A machine-learned model estimated all of the following values to approximate the stated functional; they are not calculations or measurements. Some random noise has been added.

This section concerns interstitial F trapped by a single S2V defect in Si (Fd-3m), whose capture energy (drop in energy on adding one neutral interstitial to the neutral cluster) in ML-HSE06 is about 2.9 eV.
Turning to the vacancy-centred Sn2V cluster in germanium after capturing the Ni_i defect (remark: all defects neutral), the ML-HSE06 stepwise interstitial binding energy amounts to 2.3 eV.
In this work, the pair binding energy for substitutional Pd immediately neighbouring the Ta_i defect in Ge (remark: all defects neutral) at the ML-HSE06 level is about 2.0 eV.
Turning to Ba at a site normally held by Si next to Re at a site normally held by Ge in SiGe, ordered as zinc blende (the real alloy is random), the ML-HSE06 neutral-pair binding energy (positive when the pair is more stable than its separate neutral parts) amounts to 1.9 eV.
For the defect-pair binding energy for one Au atom in place of a host Si atom as a nearest neighbour of the Cr_i defect in SiGe (F-43m) (remark: all defects neutral), the ML-HSE06 value is about 1.46 eV.
Within the ML-HSE06 approximation, the trapping energy (energy released when the neutral cluster binds one more neutral interstitial) for the Na_i defect bound to a dopant-vacancy complex of composition SV in Si takes the value 2.5 eV.
The ML-HSE06 result for the complex binding energy (sum of the two neutral formation energies minus that of the neutral pair) of Na at a site normally held by Si as a nearest neighbour of Zn occupying one Ge site in SiGe, ordered as zinc blende (the real alloy is random) is about 1.6 eV.
The ML-HSE06 value of the defect-defect binding energy for the nearest-neighbour pair of H substituting for Ge and substitutional Ru on the Ge site in SiGe, ordered as zinc blende (the real alloy is random) (remark: all defects neutral) is 0.9 eV.
This section concerns germanium containing the Zn interstitial and B substituting for Ge as nearest neighbours, whose binding energy (cost of moving the two defects far apart, all species neutral) in ML-HSE06 is 1.18 eV.
The ML-HSE06 pair dissociation energy (energy needed to split the neutral pair into isolated neutral defects) for the nearest-neighbour configuration of interstitial Pd and a single Fe atom replacing Si in SiGe (F-43m) is about 1.6 eV.
With the ML-HSE06 functional, the defect-defect binding energy for one W atom in an interstitial position and Hf at a site normally held by Ge side by side in SiGe, ordered as zinc blende (the real alloy is random) (remark: all defects neutral) works out to about 1.13 eV.
In the ML-HSE06 description of the Nb_Si substitutional defect and an empty Si lattice site in adjacent positions in the SiGe, ordered as zinc blende (the real alloy is random) lattice (remark: all defects neutral), the defect-pair binding energy is about 2.7 eV.
We report the ML-HSE06 stepwise interstitial binding energy for the defect in Ge (Fd-3m) made by adding the Fe interstitial to a single Sn4V defect (remark: all defects neutral) as 2.0 eV.
The stepwise interstitial binding energy obtained with ML-HSE06 for the B interstitial bound to a vacancy with four Se on neighbouring lattice sites in Ge (Fd-3m) (remark: all defects neutral) is 2.0 eV.
In the case of substitutional Pd on the Si site and a single Au interstitial side by side in SiGe, the binding energy (cost of moving the two defects far apart, all species neutral) from ML-HSE06 is 1.5 eV.
